According to ML-r2SCAN+rVV10, amorphous 73.9Ta$_{2}$O$_{5}$·26.1SiO$_{2}$ (remark: a learned potential made the glass) has a ρ of 6.69 g cm⁻³. According to ML-r2SCAN+rVV10, amorphous Si51Pt31Ba12Fe6 oxynitride with 13% N (remark: a learned potential made the glass) has a ρ of 4.82 g cm⁻³. According to ML-r2SCAN+rVV10, amorphous 35.1Ta$_{2}$O$_{5}$·36.5MgO·28.4HfO$_{2}$ (remark: a learned potential made the glass) has a ρ of 7.46 g cm⁻³. According to ML-r2SCAN+rVV10, amorphous 70.4TeO$_{2}$·23.5Nb$_{2}$O$_{5}$·6.2ZrO$_{2}$ (remark: a learned potential made the glass) has a ρ of 5.10 g cm⁻³. At the ML-r2SCAN+rVV10 level, amorphous Ge84W11Ga5 oxide (remark: a learned potential made the glass) shows a ρ of 3.95 g cm⁻³. At the ML-r2SCAN+rVV10 level, amorphous 50TiO$_{2}$·50SiO$_{2}$ (remark: a learned potential made the glass) shows a ρ of 2.87 g cm⁻³. According to ML-r2SCAN+rVV10, amorphous 33.1In$_{2}$O$_{3}$·32.4SnO$_{2}$·26.8ZnO·7.7Al$_{2}$O$_{3}$ (remark: a learned potential made the glass) has a ρ of 6.29 g cm⁻³. According to ML-r2SCAN+rVV10, amorphous 44.7TiO$_{2}$·37.6SiO$_{2}$·17.6Li$_{2}$O (remark: a learned potential made the glass) has a ρ of 2.96 g cm⁻³. At the ML-r2SCAN+rVV10 level, amorphous 82.4PbO·17.6Al$_{2}$O$_{3}$ (remark: a learned potential made the glass) shows a ρ of 7.12 g cm⁻³. At the ML-r2SCAN+rVV10 level, amorphous Ge40Te53Se7 (remark: a learned potential made the glass) shows a ρ of 5.36 g cm⁻³. According to ML-r2SCAN meta-GGA, amorphous Fe75B17P8 (remark: a learned potential made the glass) has a ρ of 7.15 g cm⁻³. At the ML-r2SCAN+rVV10 level, amorphous 55.7B$_{2}$O$_{3}$·33Y$_{2}$O$_{3}$·11.3GeO$_{2}$ (remark: a learned potential made the glass) shows a ρ of 3.65 g cm⁻³. At the ML-r2SCAN+rVV10 level, amorphous Sn$_{20}$Co$_{15}$Te$_{65}$ (remark: a learned potential made the glass) shows a ρ of 6.01 g cm⁻³. At the ML-r2SCAN+rVV10 level, amorphous 65.3In$_{2}$O$_{3}$·23.1GeO$_{2}$·11.6WO$_{3}$ (remark: a learned potential made the glass) shows a ρ of 6.61 g cm⁻³. According to ML-r2SCAN+rVV10, amorphous Zn62Ti29Si9 oxide (remark: a learned potential made the glass) has a ρ of 4.73 g cm⁻³. According to ML-r2SCAN+rVV10, amorphous Zr54Y25P21 oxide (remark: a learned potential made the glass) has a ρ of 4.79 g cm⁻³. At the ML-r2SCAN+rVV10 level, amorphous Ge$_{32}$Si$_{7}$Sb$_{16}$Te$_{45}$ (remark: a learned potential made the glass) shows a ρ of 5.39 g cm⁻³. At the ML-r2SCAN+rVV10 level, amorphous Si86Pb14 oxide (remark: a learned potential made the glass) shows a ρ of 3.08 g cm⁻³. At the ML-r2SCAN+rVV10 level, amorphous Ge$_{20}$As$_{28}$Sb$_{4}$Te$_{48}$ (remark: a learned potential made the glass) shows a ρ of 5.32 g cm⁻³. At the ML-r2SCAN+rVV10 level, amorphous P$_{4}$Se$_{46}$S$_{50}$ (remark: a learned potential made the glass) shows a ρ of 3.03 g cm⁻³. At the ML-r2SCAN+rVV10 level, amorphous Zn$_{16}$Te$_{60}$Se$_{24}$ (remark: a learned potential made the glass) shows a ρ of 5.39 g cm⁻³. At the ML-r2SCAN+rVV10 level, amorphous Si93Ba7 oxynitride with 52% N (remark: a learned potential made the glass) shows a ρ of 2.99 g cm⁻³. According to ML-r2SCAN meta-GGA, amorphous Co$_{54}$Si$_{12}$B$_{34}$ (remark: a learned potential made the glass) has a ρ of 7.24 g cm⁻³. At the ML-r2SCAN+rVV10 level, amorphous 66.4P$_{2}$O$_{5}$·10.6In$_{2}$O$_{3}$·17.7ZnO·5.3SiO$_{2}$ (remark: a learned potential made the glass) shows a ρ of 3.04 g cm⁻³. According to ML-r2SCAN+rVV10, amorphous 35CaO·24GeO$_{2}$·22SnO$_{2}$·19ZnO (remark: a learned potential made the glass) has a ρ of 4.74 g cm⁻³. According to ML-r2SCAN+rVV10, amorphous Ta$_{26}$Ge$_{37}$S$_{37}$ (remark: a learned potential made the glass) has a ρ of 7.01 g cm⁻³. According to ML-r2SCAN+rVV10, amorphous Al63Si19Ge18 oxide (remark: a learned potential made the glass) has a ρ of 3.28 g cm⁻³. According to ML-r2SCAN+rVV10, amorphous Si$_{0.76}$Ca$_{0.24}$O$_{0.589}$N$_{0.781}$ (remark: a learned potential made the glass) has a ρ of 2.86 g cm⁻³. According to ML-r2SCAN+rVV10, amorphous Sr$_{0.7}$Y$_{0.3}$O$_{0.726}$N$_{0.282}$ (remark: a learned potential made the glass) has a ρ of 4.50 g cm⁻³. At the ML-r2SCAN+rVV10 level, amorphous La69Fe31 oxide (remark: a learned potential made the glass) shows a ρ of 6.01 g cm⁻³. At the ML-r2SCAN+rVV10 level, amorphous La55Hf45 oxynitride with 24% N (remark: a learned potential made the glass) shows a ρ of 7.60 g cm⁻³. According to ML-r2SCAN+rVV10, amorphous 56.1Al$_{2}$O$_{3}$·19.3P$_{2}$O$_{5}$·24.6SiO$_{2}$ (remark: a learned potential made the glass) has a ρ of 2.75 g cm⁻³.